Machine-learning estimates, not calculations

- film of cubic YH2(111) on β′-NbRu(101): estimated r2SCAN+rVV10 ideal work of separation 2.62 J/m^2
- Zn(0001) on TiSi2(010) (C49 structure): estimated r2SCAN+rVV10 (remark: this method has passed no lab check, and failed one on pairs that react) ideal work of separation 1.68 J/m^2
- interface between Li(110) and Si-terminated Mo3Si(110): estimated r2SCAN+rVV10 (remark: this method has passed no lab check, and failed one on pairs that react) ideal work of separation 2.2 J/m^2
- film of hexagonal LiO(0001) on cubic Ar(111): estimated r2SCAN+rVV10 ideal work of separation 0.19 J/m^2
- interface between Y(0001) and Zr-terminated SrZrO3(101): estimated r2SCAN+rVV10 (remark: this method failed a lab check: a work of adhesion's change between two substrates) ideal work of separation 1.73 J/m^2
- film of monoclinic MoO2(010) on α-SeO2(100): estimated r2SCAN+rVV10 (remark: this method failed a lab check: work of separation) ideal work of separation 1.02 J/m^2
- film of hexagonal ZrB2(0001) on bcc Na(110): estimated r2SCAN+rVV10 ideal work of separation 1.98 J/m^2
- CoAl(110) on ZnO(11−20) (wurtzite structure): estimated r2SCAN+rVV10 (remark: this method failed a lab check: a work of adhesion's change between two substrates) ideal work of separation 1.64 J/m^2
- film of monoclinic Pd5B2(100) on hexagonal BeO(10-10): estimated r2SCAN+rVV10 (remark: this method failed a lab check: work of separation) ideal work of separation 1.01 J/m^2
- interface between Pd(001) and TaC(110): estimated r2SCAN+rVV10 (remark: this method has passed no lab check, and failed one on pairs that react) ideal work of separation 4.37 J/m^2
- film of rhombohedral Y2C(0001) on rock-salt NdTe(100): estimated r2SCAN+rVV10 ideal work of separation 1.36 J/m^2
- film of cubic CoSi(100) on orthorhombic Cr3C2(001): estimated r2SCAN+rVV10 ideal work of separation 4.06 J/m^2
- film of orthorhombic ScAlN2(110) [wurtzite (10-10)] on orthorhombic Ca3GeO(121): estimated r2SCAN+rVV10 ideal work of separation 1.52 J/m^2
- film of cubic V3Sb(110) on body-centered tetragonal In(110): estimated r2SCAN+rVV10 ideal work of separation 3.18 J/m^2
- Pm-3m PrHg(111) on I-42d CuBSe2(103): estimated r2SCAN+rVV10 (remark: this method failed a lab check: work of separation) ideal work of separation 2.04 J/m^2
- Fm-3m Li2Te(111) on F-43m GaP(111)A: estimated r2SCAN+rVV10 ideal work of separation 0.62 J/m^2